Machine-learning estimates, not calculations

a film of cubic ZnS(111)A on Mg$_2$Si(111) was studied in surrogate r²SCAN+rVV10, where its work per unit area to separate the interface into two free surfaces equals 1.07 J/m^2.